Approximate values from a learned model:

[ML-DFT-r2SCAN] tetragonal Ge2Sc3(100) slab (I4/mcm): work function φ = 3.59 eV